Surrogate-model predictions

[ML-estimated r²SCAN+rVV10] CaZrO3(100) with a ZnAl2O4(110) overlayer: work of separation = 3 J/m²
[ML-estimated r²SCAN+rVV10] TmIn3(110) with an YCu5(11-21) overlayer: work of separation = 2.4 J/m²
[ML-estimated r²SCAN+rVV10] Sr2Ru3O10(100) with a LaCd(111) overlayer: work of separation = 4.2 J/m²
[ML-estimated r²SCAN+rVV10] Al(111) with a Nb5Si3(110) overlayer: work of separation = 3.3 J/m²